Estimates, from a fitted model

Columns: ML-estimated band gap [eV]; ML-estimated total thermal conductivity [W/(m K)]; ML-estimated shear modulus [GPa]
CoCu2SiSe4, 1.6, 2.67, 27.1
Cs2Zn3Si2Sb4O14, 3.9, 1.13, 20.5
Tl2ZnSnO4, 2.6, 1.50, 22.7
Ag0.02Cu0.98InSe2, 1.0, 4.31, 21.6
Cs2SnI5.75Cl0.25, 1.3, 0.388, 5.0
Rh2S2.94Se0.06, 0.74, 8.1, 74
P2_1/c Sm2MnZnO6, 2.1, 2.19, 70
CrBF6, 4.1, 3.55, 25.4
La3PSe5Cl2, 2.3, 0.90, 22.2
Pb0.368Sr0.032Ca0.3Ba0.3MoO4, 3.5, 1.78, 29.4
La0.99Eu0.01P, 0.51, 3.38, 42.1
CaMg1.56Zn0.44N2, 2.9, 4.64, 72
La3W(FS2)3, 1.9, 1.35, 33.0
Ba0.4Sr0.6Dy2O4, 5.2, 1.66, 65
ScTe3GeAg11S6, 1.0, 0.222, 14.0
Nd2Na3InSnS8, 2.6, 0.76, 21.0
CuAu0.9H0.1S4, 1.1, 2.49, 22.6
C2/c Gd0.15Bi1.85Se3O10, 3.9, 1.23, 21.1
Mg0.856Ga1.94Fe0.214O4, 3.8, 7.0, 81
P63mc Cd0.03Ba0.97S, 3.7, 2.56, 24.0
R-3m Li4BrN, 2.8, 2.34, 29.7
AsClHg3Se4, 2.2, 0.369, 13.4
AgHg3SbS6, 1.7, 0.420, 13.5
BaCu0.98Ni0.02SeF, 2.9, 1.41, 26.7